Estimates, from a fitted model

Each compound, then its ML-estimated thermal conductivity [W/(m K)]
Co0.25Ni0.75Sc2O4 (space group #227): 5.0
manganese diphosphide: 14
CuInO: 13
ErSbO4: 5.6
Fe3As0.7Sb0.3: 7.3
RbAg2I3: 0.16
ZrHgS3: 1.2
VPdSn: 4.4
Ba2NaAl6AgSe12: 0.56
Ba0.7Sr0.3F2: 3.1
ErSAs (space group P63/mmc): 4.2
LiLaSb: 4.9
Rb3Pd2Br9: 0.72
Rb2Na6Gd2Zn6Se13: 0.79
CuCl2SbO: 0.9
HAg: 3.5
Sc1.6Yb0.4Si2O7: 5.4
Cu0.68Ag0.288Au0.012InTe2: 1.6
CaLaTe2O6F: 1.1
Na2Mg5As2P2: 2.8
TeSe2: 1.6
TmAuSb: 2.0
lanthanum gallium garnet: 4.6
Ca0.82Sr0.18F2: 4.3
NaP3Zn4: 2.5
SrFBaBiS3: 0.78
Ca3W0.95Mo0.05O6 (space group #14): 2.6
KSbTe2: 0.80
VSSn: 4.6
Yb2SnO4: 3.1
Cu3NbS3.68Se0.32: 3.1
Ba2YTaTe6: 0.51